Approximate values from a learned model for materials that may not exist (not simulated directly).

Crystal	Space group	Method	Remark	Result
CaCdZrTiO6	P42	ML-DFT-HSE06	-	predicted bandgap 4.44 eV
tetragonal Co6Si3Sn4PRh2	P-4	ML-DFT-r2SCAN	-	heat of formation -0.28 eV/atom
glassy In0.61Sn0.21Mg0.18Ox	-	ML-DFT-r2SCAN	a learned potential made the glass	static dielectric constant 15.1
MgPtTeO6	P-31c	ML-DFT-HSE06	-	heat of formation -1.25 eV/atom